Values estimated by a neural network for known or invented materials:

[ML-r2SCAN] amorphous SiO2/HfO2 with an oxide layer of 50% Gd and 50% W, at 10.9×10¹⁴ cations/cm² (remark: a learned potential made the glass; this method failed a lab check; the HfO2 is largely crystalline): threshold shift = -0.251 V
[ML-HSE06] Na2PtN6 (Fm-3m), Pt on Na's site (remark: further charges may be stable): transition level above valence band (0/-1) = 1.90 eV
[ML-HSE06 + SOC] In0.5625Al0.4375As0.3125P0.6875/In0.1875Al0.8125As0.5625Sb0.4375 heterostructure, coherently strained to (001)-oriented AlAs0.25Sb0.75 (remark: this method failed a lab check): electron barrier from the first layer into the second = 0.36 eV
[ML-r2SCAN+rVV10 with HSE06 band edges] Pb(001) bonded to KCl(110) (rock salt structure): electron barrier = 2.86 eV
[ML-r2SCAN+rVV10] amorphous Te77Ba14Si9 oxide (remark: a learned potential made the glass): formation energy = -1.52 eV/atom
[ML-r2SCAN+rVV10] Pd(001) bonded to VB(111) (CrB structure) (remark: this method failed a lab check): work of separation = 4.58 J/m²
[ML-r2SCAN] Cr (Im-3m), dilute Ti solute: heat of solution from its element = 0.39 eV
[an ML model of a dielectric-dependent hybrid + SOC] LaScO3/LaGa0.25Sc0.75O3 on NdGaO3(001) (remark: this method failed a lab check): hole barrier from the first layer into the second = 0.01 eV
[ML-r2SCAN] monoclinic Ta2VMo6 (C2/m): plasma frequency = 6.19 eV
[ML-HSE06] monoclinic SrZnP3O2N5(010) slab (P21/c), from the bulk band edges: ionization energy = 6.48 eV
[ML-r2SCAN with HSE06's shift] non-crystalline As6S32Te62 (remark: a learned potential made the glass; this method failed a lab check): predicted Tauc gap = 0.63 eV
[ML-r2SCAN] monoclinic TiB2F2(10-1) slab (Pm): surface energy = 0.40 J/m²
[ML-r2SCAN] tetragonal CaSc2Ga3 (P4/mmm): predicted band gap = 0.00 eV
[ML-r2SCAN+U] orthorhombic PtTi15O32(001) slab (Fmmm), from the bulk band edges: ionization energy = 6.74 eV
[ML-r2SCAN] AlIn2GaGe2O2 (Amm2): bulk modulus = 69 GPa
[ML-r2SCAN+rVV10] monoclinic SnBiTeSe2 (P21/m): shear modulus = 11.2 GPa